* YbPtSc (P$\bar{6}$2m): ML-r2SCAN shear-wave speed c$_s$ 1.6 km s⁻¹
* MgTiGa2B4Rh8 (C2/m): ML-r2SCAN shear-wave speed c$_s$ 3.2 km s⁻¹
* GdAgTe$_2$O$_8$ (P$\bar{1}$): ML-r2SCAN shear-wave speed c$_s$ 2.4 km s⁻¹
* Bi$_2$ZnSe$_4$ (C2/m): ML-r2SCAN shear-wave speed c$_s$ 1.4 km s⁻¹
* RaSc$_2$O$_4$ (C2/c): ML-r2SCAN shear-wave speed c$_s$ 3.0 km s⁻¹
* LuRh$_3$B$_2$ (P6/mmm): ML-r2SCAN shear-wave speed c$_s$ 3.3 km s⁻¹
* MgHf2Pd2 (P4/mbm): ML-r2SCAN shear-wave speed c$_s$ 2.0 km s⁻¹
* Sc2AsTe (R-3m): ML-r2SCAN shear-wave speed c$_s$ 3.1 km s⁻¹
* Sn$_2$In$_2$Te (P$\bar{6}$m2): ML-r2SCAN shear-wave speed c$_s$ 1.3 km s⁻¹
* Rh2AlGe (Fm-3m): ML-r2SCAN shear-wave speed c$_s$ 1.9 km s⁻¹
* CoAu$_2$F$_8$ (C2/m): ML-r2SCAN+U+rVV10 shear-wave speed c$_s$ 1.6 km s⁻¹
* LaRuNbO (P4/nmm): ML-r2SCAN shear-wave speed c$_s$ 2.4 km s⁻¹
* CaLuHg6 (P-6m2): ML-r2SCAN shear-wave speed c$_s$ 1.04 km s⁻¹
* RbAuNpSe3 (Cmcm): ML-r2SCAN+rVV10 shear-wave speed c$_s$ 1.6 km s⁻¹
* BaLaMn2O6 (P4/mmm): ML-r2SCAN+U shear-wave speed c$_s$ 4.0 km s⁻¹
* Ti$_2$Pt$_2$GaSb (I$\bar{4}$2d): ML-r2SCAN shear-wave speed c$_s$ 2.5 km s⁻¹
* Cu$_4$Zn$_3$Au (P4/mmm): ML-r2SCAN shear-wave speed c$_s$ 1.9 km s⁻¹
* Y$_2$Pd$_3$Ag$_2$ (C2/m): ML-r2SCAN shear-wave speed c$_s$ 2.0 km s⁻¹
* KBi$_2$As$_6$Se$_2$ (F$\bar{4}$3m): ML-r2SCAN+rVV10 shear-wave speed c$_s$ 1.4 km s⁻¹
* GeSi$_2$S$_6$ (C2/c): ML-r2SCAN shear-wave speed c$_s$ 2.8 km s⁻¹
* Ag$_5$Li$_3$S$_4$ (P2$_1$): ML-r2SCAN shear-wave speed c$_s$ 1.8 km s⁻¹
* Ca$_2$Ni$_2$Rh (P4/mbm): ML-r2SCAN shear-wave speed c$_s$ 2.6 km s⁻¹
* ZnP$_2$S$_6$ (C2): ML-r2SCAN+rVV10 shear-wave speed c$_s$ 2.5 km s⁻¹
* Nb$_3$Mn$_3$GeSiB (P$\bar{6}$): ML-r2SCAN shear-wave speed c$_s$ 3.9 km s⁻¹